# Values estimated by a neural network

CdAl4P4Se (Cc, no. 9) / ML-HSE06 with spin-orbit coupling where it matters, averaged at 300 K, over all directions / mean hole mass in HSE06: 0.81 mₑ